Compound & Symmetry & Theory & Modulus of rigidity [GPa] \\
\hline
Ti$_6$Al$_3$In$_2$SbRh$_{12}$ & C2/m & ML-r2SCAN & 76 \\